A fitted model's guesses for real and hypothetical materials

With ML-r2SCAN with HSE06 band edges, we obtain for nickel replacing scandium in Sc2S3 (P-1) (remark: further charges may be stable) a (+/0) thermodynamic transition level above the valence band edge of 0.41 eV.